(Al2O3)0.493(MgO)0.254(HfO2)0.254 glass; ML-r²SCAN+rVV10 (remark: a learned potential made the glass); formation energy: -3.3 eV/atom
Fe50Ni28B22 glass; ML-r2SCAN (remark: a learned potential made the glass); formation energy: 0.0 eV/atom
Ta61Ba16Co10B13 glass; ML-r2SCAN (remark: a learned potential made the glass); formation energy: 0.1 eV/atom
Pt44Ta19Zr12B25 glass; ML-r2SCAN (remark: a learned potential made the glass); formation energy: -0.6 eV/atom
Mg0.91Al0.09O0.11N0.623 glass; ML-r²SCAN+rVV10 (remark: a learned potential made the glass); formation energy: -1.1 eV/atom
(SiO2)0.566(P2O5)0.156(TiO2)0.277 glass; ML-r²SCAN+rVV10 (remark: a learned potential made the glass); formation energy: -2.8 eV/atom
(ZnO)0.49(GeO2)0.276(WO3)0.214(Al2O3)0.02 glass; ML-r²SCAN+rVV10 (remark: a learned potential made the glass); formation energy: -1.9 eV/atom
(ZrO2)0.379(La2O3)0.149(PbO)0.264(TeO2)0.207 glass; ML-r²SCAN+rVV10 (remark: a learned potential made the glass); formation energy: -2.7 eV/atom
Sn35Te65 glass; ML-r²SCAN+rVV10 (remark: a learned potential made the glass); formation energy: -0.1 eV/atom
amorphous Sn75In17Hf6Ga2 oxide; ML-r²SCAN+rVV10 (remark: a learned potential made the glass); formation energy: -1.9 eV/atom
(ZnO)0.373(SnO2)0.385(In2O3)0.18(B2O3)0.062 glass; ML-r²SCAN+rVV10 (remark: a learned potential made the glass); formation energy: -1.8 eV/atom
Ca6Sb15Se79 glass; ML-r²SCAN+rVV10 (remark: a learned potential made the glass); formation energy: -0.1 eV/atom
amorphous Ni59Zr32B9; ML-r2SCAN (remark: a learned potential made the glass); formation energy: -0.3 eV/atom
W63Ni8P29 glass; ML-r2SCAN (remark: a learned potential made the glass); formation energy: 0.0 eV/atom
(TiO2)0.734(B2O3)0.19(P2O5)0.076 glass; ML-r²SCAN+rVV10 (remark: a learned potential made the glass); formation energy: -2.9 eV/atom
(GeO2)0.69(ZrO2)0.31 glass; ML-r²SCAN+rVV10 (remark: a learned potential made the glass); formation energy: -2.3 eV/atom
amorphous Bi56Sb44 oxide; ML-r²SCAN+rVV10 (remark: a learned potential made the glass); formation energy: -1.4 eV/atom
amorphous Nb87Hf13 oxide; ML-r²SCAN+rVV10 (remark: a learned potential made the glass); formation energy: -3.0 eV/atom
Ga13Ge43Se20S24 glass; ML-r²SCAN+rVV10 (remark: a learned potential made the glass); formation energy: -0.2 eV/atom
(B2O3)0.345(Y2O3)0.336(SiO2)0.319 glass; ML-r²SCAN+rVV10 (remark: a learned potential made the glass); formation energy: -3.2 eV/atom
Ge25Sb44Se31 glass; ML-r²SCAN+rVV10 (remark: a learned potential made the glass); formation energy: 0.0 eV/atom
Si0.9B0.1O0.995N0.636 glass; ML-r²SCAN+rVV10 (remark: a learned potential made the glass); formation energy: -2.1 eV/atom
amorphous Sb13Se74Te13; ML-r²SCAN+rVV10 (remark: a learned potential made the glass); formation energy: 0.0 eV/atom
amorphous Ta70Co30 oxide; ML-r²SCAN+rVV10 (remark: a learned potential made the glass); formation energy: -2.8 eV/atom